Estimates, from a fitted model

Keep in mind that the ML-estimated volume per atom V₀ of SrAs is 31 Å³.

Keep in mind that the ML-estimated volume per atom V₀ of Eu2NaRuO6 is 12.5 Å³.

Keep in mind that the ML-estimated volume per atom V₀ of H5S3N5 is 13.0 Å³.

Keep in mind that the ML-estimated volume per atom V₀ of Sr2MgSO6 is 10.8 Å³.

Keep in mind that the ML-estimated volume per atom V₀ of Sc2SrAl2O7 is 11.3 Å³.

Keep in mind that the ML-estimated volume per atom V₀ of CuCaSe2O6 is 14.6 Å³.

Keep in mind that the ML-estimated volume per atom V₀ of Fm-3m PbMg2Ni is 18.6 Å³.

Keep in mind that the ML-estimated volume per atom V₀ of CdAg2S2 is 19.6 Å³.

Keep in mind that the ML-estimated volume per atom V₀ of CuRb3TeS9 is 27 Å³.

Keep in mind that the ML-estimated volume per atom V₀ of CoH20S6Cl2O12 is 11.3 Å³.

Keep in mind that the ML-estimated volume per atom V₀ of Sr3Co4Cd13 is 23 Å³.

Keep in mind that the ML-estimated volume per atom V₀ of AsPtSi is 17.4 Å³.